Rough figures, taken from calculations and perturbed at random

Compound & Case & Theory & Binding energy of the pair in charge state +1 [eV] \\
\hline
zircon-type HfSiO4 & La on Hf's site next to interstitial H & approximate HSE06 & 0.47 \\